Crystal  Method  Remark  Formation energy [eV atom⁻¹]
Zr₀.₇Ca₀.₁₅Ta₀.₁₁Mo₀.₀₄ amorphous alloy  ML-DFT (r2SCAN)  a learned potential made the glass  0.23
a-Ge₀.₄₁As₀.₄Te₀.₁₉  ML-r²SCAN+rVV10  a learned potential made the glass  0.11
Nb₀.₆₃C₀.₃₇ amorphous alloy (mass density 1.868 g cm⁻³)  ML-r²SCAN+rVV10  a learned potential made the glass  -0.16
a-Al₀.₆₆Ca₀.₁₈P₀.₁₆O₁.₅₇  ML-r²SCAN+rVV10  a learned potential made the glass  -3.15